{"formula": "a-Se₀.₄₇Ge₀.₂₅Te₀.₂₁As₀.₀₇", "xc": "ML-r2SCAN+rVV10", "remark": "a learned potential made the glass", "tensile modulus [GPa]": 17.1}
{"formula": "amorphous B60Al24P16 oxide", "xc": "ML-r2SCAN+rVV10", "remark": "a learned potential made the glass", "tensile modulus [GPa]": 44.7}
{"formula": "amorphous S37Zn37Ge26 oxide", "xc": "ML-r2SCAN+rVV10", "remark": "a learned potential made the glass", "tensile modulus [GPa]": 54}
{"formula": "amorphous In14Si6Te80", "xc": "ML-r2SCAN+rVV10", "remark": "a learned potential made the glass", "tensile modulus [GPa]": 20.3}
{"formula": "a-Ge₀.₅₂H₀.₃₁Co₀.₁₇ (density 2.211 g/cm³)", "xc": "ML-r2SCAN+rVV10", "remark": "a learned potential made the glass", "tensile modulus [GPa]": 90}
{"formula": "amorphous silicon aluminum oxynitride (Si₀.₉₆Al₀.₀₄O₁.₃₉₁N₀.₃₉₂)", "xc": "ML-r2SCAN+rVV10", "remark": "a learned potential made the glass", "tensile modulus [GPa]": 104}
{"formula": "a-Sn₀.₆B₀.₂₆Zn₀.₁₄O₁.₇₃", "xc": "ML-r2SCAN+rVV10", "remark": "a learned potential made the glass", "tensile modulus [GPa]": 109}
{"formula": "amorphous Hf79Ga14In7 oxide", "xc": "ML-r2SCAN+rVV10", "remark": "a learned potential made the glass", "tensile modulus [GPa]": 143}
{"formula": "a-Al₀.₅₈Se₀.₃₆Ge₀.₀₆", "xc": "ML-r2SCAN+rVV10", "remark": "a learned potential made the glass", "tensile modulus [GPa]": 63}
{"formula": "amorphous Zr49La34Nb17 oxide", "xc": "ML-r2SCAN+rVV10", "remark": "a learned potential made the glass", "tensile modulus [GPa]": 105}
{"formula": "a-Hf₀.₅₄Zr₀.₂₆La₀.₂O₁.₉", "xc": "ML-r2SCAN+rVV10", "remark": "a learned potential made the glass", "tensile modulus [GPa]": 127}
{"formula": "a-Se₀.₇₅Te₀.₁₆Ge₀.₀₅Si₀.₀₄", "xc": "ML-r2SCAN+rVV10", "remark": "a learned potential made the glass", "tensile modulus [GPa]": 13.6}